RbAgS (space group P4/nmm), for T = 300 K by ML-r2SCAN -> κ_L (isotopically pure) 0.64 W/(m K)
Zn2Ge2AsN3 (space group C2) by ML-r2SCAN+rVV10 -> directionally averaged lattice thermal conductivity κ_l at 300 K for a monoisotopic composition (Peierls–Boltzmann equation, r2SCAN) 40 W/(m K)
MgSiTeO6 (space group P-31c) by ML-r2SCAN -> directionally averaged lattice thermal conductivity κ_l at 300 K for a monoisotopic composition (Peierls–Boltzmann equation, r2SCAN) 15.2 W/(m K)
CuZnGaS3 (space group C222_1), for T = 300 K by ML-r2SCAN+rVV10 -> κ_L (isotopically pure) 12.8 W/(m K)
Mg18FeCo3Ni6O28 (space group P-1), at 300 K by ML-r2SCAN+U -> κ_L (isotopically pure) 20.1 W/(m K)
Ba4Ra6Te2Se3O5 (space group Cm), for T = 300 K by ML-r2SCAN -> κ_L (isotopically pure) 1.23 W/(m K)
K2ZnHfSeS3 (space group Cm), for T = 300 K by ML-r2SCAN -> κ_L (isotopically pure) 1.82 W/(m K)
Ca2MgO3 (space group P2_1/m), for T = 300 K by ML-r2SCAN -> κ_L (isotopically pure) 7.1 W/(m K)
MgSe (space group R-3m), temperature: 300 by ML-r2SCAN+rVV10 -> directionally averaged lattice thermal conductivity κ_l at 300 K for a monoisotopic composition (Peierls–Boltzmann equation, r2SCAN) 4.2 W/(m K)
Rb2MgSiSe4 (space group C2/c), temperature: 300 by ML-r2SCAN+rVV10 -> directionally averaged lattice thermal conductivity κ_l at 300 K for a monoisotopic composition (Peierls–Boltzmann equation, r2SCAN) 0.42 W/(m K)
AlBO3 (space group P-3m1) by ML-r2SCAN -> directionally averaged lattice thermal conductivity κ_l at 300 K for a monoisotopic composition (Peierls–Boltzmann equation, r2SCAN) 44 W/(m K)
CsBaSb (space group P6_3/mmc) by ML-r2SCAN -> directionally averaged lattice thermal conductivity κ_l at 300 K for a monoisotopic composition (Peierls–Boltzmann equation, r2SCAN) 0.76 W/(m K)
SrCo2F8 (space group C2), for T = 300 K by ML-r2SCAN+U -> κ_L (isotopically pure) 1.23 W/(m K)
SmRhSe3 (space group Pnma) by ML-r2SCAN+rVV10 -> directionally averaged lattice thermal conductivity κ_l at 300 K for a monoisotopic composition (Peierls–Boltzmann equation, r2SCAN) 4.0 W/(m K)
ZnAu2SiO4 (space group Pc), temperature: 300 by ML-r2SCAN -> directionally averaged lattice thermal conductivity κ_l at 300 K for a monoisotopic composition (Peierls–Boltzmann equation, r2SCAN) 1.77 W/(m K)
cobalt phosphosulfide (space group Pca2_1), for T = 300 K by ML-r2SCAN -> κ_L (isotopically pure) 43 W/(m K)